Estimates, from a fitted model

# ML-estimated highest zone-centre phonon frequency [cm⁻¹]; ML-estimated tensile modulus [GPa]
HgIn₀.₂Er₁.₈Se₄: 230 56
K₂La₂Ge₃O₁₀: 860 100
LiTlO₂: 540 91
Ca₂La₃Mo₂F₂₁: 620 68
In₅Mo₁₈Te₂₈: 270 40.4
MgSO₃: 1100 96
Sc₃N: 450 136
La₂CeAs₂Br₅Cl₂: 290 41.6
ZnSi2S7Pb2: 610 51
Pb₂MnTaO₆: 780 144
Rb₂MoBr₆: 260 16.9
La₃AlAg: 200 47.9
Cs₃Al₃Ga₃BN₈: 1000 136
Cs2Na2GeO4: 720 46.7
Ba₂NdNbS₆: 420 69
SrCa₂As₂: 210 58
Ba₄Ti₂Br₂O₇: 790 72
SbAs2S6: 450 31.4
YSbO4: 760 176
CuAg(SeO₄)₂ [P2₁/c]: 920 41.3
LuB₅.₈₆O₀.₀₄ [Pm3̄m]: 1300 199
YVMoO₆: 870 146
K2WCl6 [Fm-3m]: 350 19.7
BaPrTiFeO₆: 760 191
NbAg₂O₄: 820 49.8
Sr₂CuIn₄SO₁₂: 1000 103
Ba3V2ZnO9: 860 112
Be₂InAsH₄O₈: 2400 86
K₂PdBr₆: 260 17.4
NaAlC: 640 149
LiHf₂N₃: 650 283
CsLa(MoO4)2 [I41/a]: 910 62